A machine-learned model estimated all of the following values to approximate the stated functional; they are not calculations or measurements. Some random noise has been added.

Here the work of adhesion (energy per area to part the interface into relaxed surfaces, leaving the impurity where the energy is lower) for the TiN(001)/Nb2O5(111) (B-type pentoxide structure) interface with B at 0.55 monolayer coverage (remark: not checked against measurements) is given by ML-predicted r2SCAN as 1.2 J/m2.
Entry for Ca(001)/Ga2O3(100) (β-gallia structure) with 1.0e15 atoms/cm² of H between film and substrate (remark: this method failed a lab check: a work of adhesion's change between two substrates): ML-predicted r2SCAN+rVV10 separation energy per unit area (after relaxation, impurity kept on the side that minimizes the energy) = 1.1 J/m².
In this work, the relaxed film-substrate work of separation for a film of Ga(010) on Ta-ended TaN(10-11) (tungsten carbide structure) with a sheet density of 4.4e14 Cl atoms per cm² at the interface (remark: not checked against measurements) at the ML-predicted r2SCAN level is 0.9 J/m2.
With the ML-predicted r2SCAN functional, the relaxed separation energy per unit area for the interface between Pb(111) and V-ended V2AlC(0001) (211 MAX structure) containing 9.6e14 C atoms per square centimetre (remark: not checked against measurements) works out to 1.3 J/m².
In the ML-predicted r2SCAN description of the NiAl(110)/MoSi2(001) (molybdenum disilicide structure) junction incorporating an amount of C equivalent to 0.80 ML (remark: not checked against measurements), the impurity-modified work of separation is 0.90 J/m².
In the case of CrB-type NbB(010) coated with Pb(111), with O at a dose of 3.2e14 cm^-2 at the boundary (remark: not checked against measurements), the film-substrate work of separation (including relaxation, with the impurity remaining on the surface where it is more stable) from ML-predicted r2SCAN is 1.6 J/m2.
For Sn(100) deposited over 9.8 atoms of S per square nanometre on CoSi2(111) (fluorite structure) (remark: not checked against measurements), the ML-predicted r2SCAN impurity-modified work of separation is about 0.61 J/m2.
